Note: every value here is a machine-learned estimate of the named method's result; none was calculated or measured. Some random noise has been added.

The binding energy (positive if they attract) (between neutral defects) for a W interstitial neighboring Nb on the Ge site in zincblende Si0.5Ge0.5 (#216, an ordered alloy), according to ML-predicted DFT-HSE06, is about 1.22 eV.
Note on arsenic at the titanium position adjacent to zinc at the titanium position in tetragonal strontium titanium oxide (I4/mcm): complex binding energy (positive means attraction) for neutral pair from neutral constituents with ML-predicted DFT-HSE06 is 3.08 eV.
The ML-predicted DFT-HSE06 number for the association energy (energy released on pairing, with all species neutral) of the first-neighbour pair formed by an adsorbed hafnium atom and substitutional germanium on the W site in single-layer WS2 is 3.14 eV.
Density functional theory with ML-predicted DFT-HSE06 puts the binding energy (positive if they attract) (between neutral defects) for the (Cu_i–Bi_C) defect complex in diamond (C) at 1.1 eV.
